{"formula": "Ba3Ge6Te6Pd4Se4S3", "sg": "#15", "xc": "ML-r2SCAN+rVV10", "predicted band gap [eV]": 0.64}
{"formula": "Sn4OS3", "sg": "#2", "case": "(1-12) facet, from the bulk band edges", "xc": "ML-r2SCAN+rVV10", "ionization energy [eV]": 4.93}
{"formula": "Ca5GeAs2", "sg": "#194", "xc": "ML-DFT (r2SCAN)", "predicted band gap [eV]": 0.37}
{"formula": "KNbO3/SrSnxTi1−xO3 (x = 0.5) interface, coherently strained to (001)-oriented YAlO3", "xc": "an ML model of a dielectric-dependent hybrid + spin-orbit coupling", "remark": "this method failed a lab check", "hole barrier from the first layer into the second [eV]": 0.28}
{"formula": "NaLi3Ga4C4", "sg": "#164", "xc": "ML-HSE06+D3", "predicted band gap [eV]": 1.32}
{"formula": "LiAl3GeSb2", "sg": "#156", "case": "interchange of one Al atom and one Sb atom, charge: 0", "xc": "ML-DFT (r2SCAN)", "energy to exchange two nearby atoms [eV]": 1.64}
{"formula": "lanthanum disilicate (La2Si2O7)", "sg": "#31", "case": "(210) facet", "xc": "ML-r2SCAN+rVV10", "surface energy [J/m²]": 1.19}
{"formula": "Rb3SeS2", "sg": "#189", "xc": "ML-r2SCAN+rVV10", "shear modulus [GPa]": 8.1}
{"formula": "BiZrF7", "sg": "#14", "xc": "ML-DFT (r2SCAN)", "electron effective mass [electron masses]": 1.99}
{"formula": "ZnCd2Co3Ni3F18", "sg": "#33", "xc": "ML-r2SCAN+U and HSE06", "static dielectric constant": 6.8}
{"formula": "Sr3MgSb2O9", "sg": "#164", "xc": "ML-DFT (r2SCAN)", "hole mass [m_e]": 1.99}
{"formula": "Fm-3m SrF2(111) on P21/c TaON(11-1)", "xc": "ML-r2SCAN+rVV10 with HSE06 band edges", "valence offset (film less substrate) [eV]": -3.75}
{"formula": "Sc5TiIn2", "sg": "Amm2", "xc": "ML-DFT (r2SCAN)", "phonon-limited resistivity at 300 K [μΩ cm]": 96}
{"formula": "non-crystalline 34.2La2O3·53.7CaO·12.1ZrO2", "xc": "ML-r2SCAN+rVV10", "remark": "a learned potential made the glass", "formation energy [eV/atom]": -3.44}
{"formula": "TbSF", "sg": "#129", "case": "absolute temperature 300 K", "xc": "ML-DFT (r2SCAN)", "isotopically pure lattice thermal conductivity [W/(m K)]": 5.4}
{"formula": "Rb2ThUO6", "sg": "#225", "xc": "ML-DFT (r2SCAN)", "formation energy [eV per atom]": -3.20}